Estimates from a network trained on simulations for real and hypothetical materials (not calculations):

When YPtAsO in P4/nmm is calculated with ML-r2SCAN, the mean linear CTE at 300 K is 12.9 ppm/K.
We ran ML-r²SCAN, quasi-harmonic to first order on Mn4Co3CuO8 in Ibam and found that its mean linear thermal expansion coefficient at 300 K from r2SCAN is 5.7 ppm/K.
When SrZn11 in Pm-3m is calculated with ML-r²SCAN, quasi-harmonic to first order, the mean linear thermal expansion coefficient at 300 K from r2SCAN is 19.4 ppm/K.
When Th2Al7 in Pbam is calculated with ML-r²SCAN, quasi-harmonic to first order, the mean linear thermal expansion coefficient at 300 K from r2SCAN is 11.9 ppm/K.
We ran ML-r²SCAN, quasi-harmonic to first order on Mg5Pd6Au4Si16 in F-43m and found that its mean linear thermal expansion coefficient at 300 K from r2SCAN is 12.4 ppm/K.
We ran ML-r²SCAN, quasi-harmonic to first order on Y6Nb5Al2Si13 in I-4 and found that its mean linear thermal expansion coefficient at 300 K from r2SCAN is 8.8 ppm/K.
We ran ML-r²SCAN, quasi-harmonic to first order on Cr2YN3 in I4/mmm and found that its mean linear thermal expansion coefficient at 300 K from r2SCAN is 7.4 ppm/K.
We ran ML-r²SCAN, quasi-harmonic to first order on Sr8Mn2PtN8 in C2/m and found that its mean linear thermal expansion coefficient at 300 K from r2SCAN is 12.0 ppm/K.
We ran ML-r²SCAN, quasi-harmonic to first order on ScTe in P63/mmc and found that its mean linear thermal expansion coefficient at 300 K from r2SCAN is 13.4 ppm/K.
When Ca2Pd2Ag3 in C2/m is calculated with ML-r²SCAN, quasi-harmonic to first order, the mean linear thermal expansion coefficient at 300 K from r2SCAN is 17.8 ppm/K.
When TiMo3C3 in Pm-3m is calculated with ML-r2SCAN, the mean linear CTE at 300 K is 6.2 ppm/K.
When CaEu2Ga in P4/mmm is calculated with ML-r2SCAN, the mean linear CTE at 300 K is 18.3 ppm/K.